Estimated by a model fitted to DFT

## body-centered tetragonal In(101)/cubic CsCl(110) stack
estimated r2SCAN+rVV10 results
remark: this method failed a lab check: work of separation
W_sep: 0.31 J/m2

## rhombohedral Ti₂O₃(11-20)/tetragonal GeO₂(100) stack
estimated r2SCAN+rVV10 results
remark: this method failed a lab check: work of separation
W_sep: 2.99 J/m2

## orthorhombic TiSi(210)/ε-ZnO₂H₂(001) stack
estimated r2SCAN+rVV10 results
remark: this method failed a lab check: work of separation
W_sep: 1.53 J/m2

## tetragonal TiAl₃(101)/hexagonal Tc(10-11) stack
estimated r2SCAN+rVV10 results
W_sep: 4.53 J/m2

## Y(0001) on a V₂C(110) (ζ-Fe2N structure) substrate
estimated r2SCAN+rVV10 results
remark: this method has passed no lab check, and failed one on pairs that react
W_sep: 3.2 J/m2

## face-centered cubic Ni(100)/tetragonal Hf₃Si₂(111) stack
estimated r2SCAN+rVV10 results
W_sep: 4.41 J/m2

## P4/mbm YB4(001) on Cmcm TiSi2(010)
estimated r2SCAN+rVV10 results
W_sep: 3.76 J/m2

## cubic BaNbO₃(110)/cubic Fe(110) stack
estimated r2SCAN+rVV10 results
W_sep: 2.05 J/m2

## tetragonal MnF₂(100)/cubic BaSnO₃(110) stack
estimated r2SCAN+rVV10 results
W_sep: 1.54 J/m2

## CaCu5-type ThIr₅(0001)/hexagonal YCu₅(11-21) stack
estimated r2SCAN+rVV10 results
W_sep: 4.46 J/m2

## tetragonal Ti₅Te₄(110)/orthorhombic ScGe₂(001) stack
estimated r2SCAN+rVV10 results
W_sep: 1.36 J/m2

## cubic Pd₃Sn(100)/hexagonal PtSn(10-10) stack
estimated r2SCAN+rVV10 results
W_sep: 2.63 J/m2

## L-Mg₂NF(001)/cubic AlAs(110) stack
estimated r2SCAN+rVV10 results
W_sep: 0.72 J/m2

## I4/mcm Mo2B(101) on P63/mmc Ta3AlC2(0001)
estimated r2SCAN+rVV10 results
W_sep: 5.48 J/m2

## orthorhombic Nb₂B₃(010)/trigonal Se(10-10) stack
estimated r2SCAN+rVV10 results
remark: this method failed a lab check: work of separation
W_sep: 3.42 J/m2

## Pm-3m LuPd(110) on Fm-3m LaTe(100)
estimated r2SCAN+rVV10 results
W_sep: 1.17 J/m2

## Pt(001) on a GeO₂(101) (rutile structure) substrate
estimated r2SCAN+rVV10 results
remark: this method failed a lab check: a work of adhesion's change between two substrates
W_sep: 1.68 J/m2

## C2/m ZnV2O6(201) on R-3m RbNdO2(0001)
estimated r2SCAN+rVV10 results
W_sep: 0.77 J/m2

## tetragonal Co₂B(101)/half-Heusler HoAuSn(110) stack
estimated r2SCAN+rVV10 results
remark: this method failed a lab check: work of separation
W_sep: 3.13 J/m2

## tetragonal CaO₂(001)/half-Heusler NdPdBi(100) stack
estimated r2SCAN+rVV10 results
W_sep: 2 J/m2

## tetragonal TiAl(110)/oP₁₀-CrB₄(101) stack
estimated r2SCAN+rVV10 results
W_sep: 4.32 J/m2

## cubic Ni₃Ge(111)/trigonal MgBe₂N₂(0001) stack
estimated r2SCAN+rVV10 results
remark: this method failed a lab check: work of separation
W_sep: 1.29 J/m2

## P63/mmc Sr(0001) on Pm-3m MgPd(111)
estimated r2SCAN+rVV10 results
W_sep: 2.4 J/m2

## I4/mmm WSi2(001) on P3121 Se(10-10)
estimated r2SCAN+rVV10 results
remark: this method failed a lab check: work of separation
W_sep: 1.32 J/m2

## hexagonal V₂AlC(0001)/hexagonal C(0001) stack
estimated r2SCAN+rVV10 results
W_sep: 1.84 J/m2

## cubic ZrMo₂(110)/CrB-type NiB(111) stack
estimated r2SCAN+rVV10 results
W_sep: 4.42 J/m2

## I41md NbP(001) on Immm V3B4(110)
estimated r2SCAN+rVV10 results
W_sep: 4.6 J/m2

## Sc(0001) on a Ca-terminated CaTiO₃(010) (orthorhombic perovskite structure) substrate
estimated r2SCAN+rVV10 results
remark: this method failed a lab check: a work of adhesion's change between two substrates
W_sep: 1.77 J/m2

## P21/c NdSe2(100) on Pa-3 PtAs2(100)
estimated r2SCAN+rVV10 results
W_sep: 1.04 J/m2

## P4/mcc NbTe4(100) on P4/mmm Ba2Nb5O9(001)
estimated r2SCAN+rVV10 results
W_sep: 1.12 J/m2

## Fm-3m CaO(100) on I-42m Cu2CdSnS4(001)
estimated r2SCAN+rVV10 results
W_sep: 0.64 J/m2

## fcc Pt(100)/β-Mo₂N(101) stack
estimated r2SCAN+rVV10 results
W_sep: 5.53 J/m2